Estimated by a model fitted to DFT

## WC-type MoP (10-11)/L12 Ni<sub>3</sub>Si (111) junction
surrogate r2SCAN+rVV10 results
work of separation per unit area: 4.08 J/m²